Machine-learning estimates, not calculations

Within ML-estimated HSE06, Be on the In sublattice adjacent to an empty In lattice site in InGaZnO4 [P2/m] (an ordered alloy) (remark: shallow levels aren't counted) is found to have a thermodynamic charge transition level (0/-1) from the valence band of 1.26 eV.
Within ML-estimated HSE06, As on Al's site next to Cd on Al's site in rhombohedral LaAlO3 is found to have a pair binding energy for a Fermi level at the conduction band's bottom of -0.13 eV.
Within surrogate HSE06, nitrogen at an oxygen site beside copper substituting for titanium in tetragonal SrTiO3 is found to have a binding energy, neutral complex from neutral partners of 2.43 eV.
Within ML-predicted HSE06, a complex of Te at an O site and an extra, interstitial H atom in theta-Al2O3 [C2/m] is found to have a Fermi-level-dependent binding energy at the valence band's top of -1.21 eV.
Within ML-r2SCAN, mobile interstitial Ta [+3] in ZnTe [F-43m] (zinc-blende) is found to have a migration barrier of 1.44 eV.
Within estimated HSE06, the As vacancy adjacent to one Sc atom in place of a host Ga atom in zinc-blende GaAs is found to have a neutral-state association energy of 0.71 eV.
A complex of magnesium on the silicon site and interstitial oxygen in silicon was studied in ML-predicted HSE06, where its energy gain upon Mg_Si(-1) + O_i(0) → Mg_Si–O_i(-1) equals 0.65 eV.
Within estimated HSE06, a La atom occupying a Ga site paired with substitutional Re on the Ga sublattice in wurtzite GaN [P63mc] is found to have a binding energy (positive if they attract) (Fermi level at the conduction band's bottom) of 0.29 eV.
The Zn_C-C_i complex in 4H-SiC was studied in estimated HSE06, where its energy lowering upon pairing, Zn_C(-1) + C_i(+1) → Zn_C–C_i(0) equals 3.1 eV.
One S atom in place of a host O atom next to substitutional B on the Si site in HfSiO4 [I41/amd] was studied in ML-predicted HSE06, where its pair binding energy at total charge -1 equals 0.84 eV.
One Ge atom in place of a host Zn atom and a single Ag atom replacing Zn on neighbouring sites in sphalerite (ZnS) was studied in ML-estimated HSE06, where its binding energy (positive if they attract) (Ag_Zn(-1) + Ge_Zn(+2) → Ag_Zn–Ge_Zn(+1)) equals 0.96 eV.
Within estimated r2SCAN, mobile interstitial Co [0] in GaSb [F-43m] (zinc-blende) is found to have an activation energy for migration of 0.27 eV.
O(i)^-2 in MoS2 (bulk 2H) was studied in surrogate r2SCAN, where its migration energy equals 1.41 eV.
Within ML-predicted HSE06, Y on the In sublattice with one C atom in place of a host As atom as its nearest neighbour in CuAu-I ordered InGaAs2 [P-4m2] (an ordered alloy) is found to have a binding energy of the complex formed via C_As(-1) + Y_In(0) → C_As–Y_In(-1) of 0.17 eV.
Within estimated HSE06, Sc at a Hf site next to the Hf vacancy in Hf0.5Zr0.5O2 in hafnia's polar orthorhombic form, with Hf and Zr in alternate (001) planes is found to have a charge-conserving binding energy for Sc_Hf(-1) + v_Hf(-2) → Sc_Hf–v_Hf(-3) of -0.01 eV.
Within ML-predicted HSE06, Ca replacing a Ti atom next to a Fe atom at an interstitial site in anatase TiO2 (remark: shallow levels aren't counted) is found to have a CBM-referenced depth of ε(+3/+1) of 2.7 eV.